Estimates, from a fitted model

Columns: ML-estimated bandgap [eV]; ML-estimated bulk modulus [GPa]
Cs0.04Rb1.96TeCl6 = 2.5 15
Sb4Pd(SO3)4 = 2.3 26
Na4BaSi2Se6 = 2.9 28
P0.1Ge0.9 = 0.8 67
Fm-3m Rb2NaTmBr6 = 5.4 17
Sn2Tl5S7 = 1.8 19
Ga10Sr8B12O41 = 5.0 80
KInSn1.9Ba0.1S6 = 2.2 25
Sr2SnSe2S2 = 2.2 37
KZnBr3 = 4.9 14
ZnSb3BrO5 = 3.1 34
Eu0.2La0.8OBr = 2.9 56
P21/c Cu3Ca3P4S16 = 2.5 39
ZnSc2S2.4Se1.6 = 1.7 77
Ce0.04O9P3Pr0.96 = 7.7 66
GaDy4AsS9 = 2.3 69
LaKSiSe4 = 2.9 23
Na0.4Li0.6CaAuF6 = 3.6 46
Cu2Fe0.3Pt0.7GeS4 = 1.5 80
CuTiK2S4 = 2.1 26
InAlLa4S9 = 2.8 61
SrSbO2I = 3.2 39
MoSe0.13S0.87Cl3 = 1.7 15
SmAgGeS4 = 2.6 50
K0.7Rb0.3ScO2 = 5.4 100
SrYCu0.96Ag0.04S3 = 2.5 62
Zn0.93Hg0.07Te = 1.9 49
SnAl2Cd6Se11 = 1.9 38
LaRbAg2S3 = 2.5 40
Li2.2Ag0.8CeSb2 = 0.55 46
CsTm0.08Er0.92ZnSe3 = 2.5 28
GdRbGeS4 = 3.4 27